# Machine-learning estimates

Calculations on Pbcn W2C(010) on Fd-3m ZnGa2O4(100) with ML-r2SCAN+rVV10 (remark: this method failed a lab check) yield an ideal work of separation of 3.47 J/m².

With ML-r2SCAN+rVV10, we obtain for BaNb7O9(001)/AgGaS2(101) (remark: this method failed a lab check) an ideal work of separation of 0.89 J/m².

With ML-r2SCAN+rVV10, we obtain for AlWO4(20-1)/WO3(001) (remark: this method failed a lab check) an ideal work of separation of 0.65 J/m².

Calculations on Co2Si(001)/TlI(111) with ML-r2SCAN+rVV10 (remark: this method failed a lab check) yield an ideal work of separation of 1.05 J/m².